Wherever a method is named below, the value is a machine-learned estimate of what it would give, not a calculation or measurement. Some random noise has been added.

[ML-r²SCAN] The minimum segregation energy (interface minus semiconductor interior, at the most favourable site) for zirconium at an interstitial site in the interfacial region of Nb3Rh/Si(100) (remark: an idealized interface) is about -2.02 eV.
The ML-HSE06 E_bind for neutral defects (energy released on pairing) for the F(Se)–Wᵢ complex in 2H-Se₂W is 2.04 eV.
Estimated work of separation for the Rh(111)/WO3(010) junction incorporating magnesium at 1/2 monolayer coverage (remark: this method failed a lab check: a work of adhesion's change between two substrates) (ML-r2SCAN+rVV10): about 2.2 J/m2.
Property: bulk-to-interface segregation energy; system: the alpha-FeSi2/Si(100) interface with the S_i defect (remark: an idealized interface); ML-r²SCAN value: -2.50 eV.
Entry for cobalt at an interstitial site at the plane of contact between Yb (fcc) and Si(100) (remark: an idealized interface): ML-r²SCAN minimum segregation energy (interface minus semiconductor interior, at the most favourable site) = about -1.6 eV.
System: interstitial molybdenum added to the vacancy-dopant cluster C3V in diamond cubic elemental silicon (#227); functional: ML-HSE06; capture energy (drop in energy on adding one neutral interstitial to the neutral cluster): 3.6 eV.
For the Ta_Si–C_i center in diamond cubic Si (Fd-3m), ML-HSE06 gives the pair binding energy (positive if bound) for neutral defects as 3.1 eV.
The binding energy (neutral defects, > 0 is attractive) for a substitutional Co atom paired with the Li interstitial in diamond cubic silicon (Fd3̄m), according to ML-HSE06, is 1.6 eV.
For reference, the ML-HSE06 interstitial trapping energy (energy before capture minus energy after, neutral charge states throughout) for an extra hydrogen atom between lattice sites trapped by a vacancy whose nearest neighbours include two Sn in diamond cubic Si (Fd-3m) is about 2.4 eV.
For an interstitial palladium atom at the plane of contact between NiAs2 and Si(100) (remark: an idealized interface), the ML-r²SCAN segregation energy (negative when the best interface site is more stable than a site inside the semiconductor) is -1.38 eV.
Density functional theory with ML-r²SCAN puts the interfacial segregation energy for cobalt at an interstitial site placed at the ScPt-on-Si(111) interface (remark: an idealized interface) at about -1.40 eV.
With the ML-r2SCAN+rVV10 functional, the relaxed separation work for an overlayer of Ti(0001) on WC-terminated W2C(110) with aluminum impurities at 8.8e14 cm⁻² at the buried interface (remark: this method has passed no lab check, and failed one on pairs that react) works out to 4.6 J/m2.
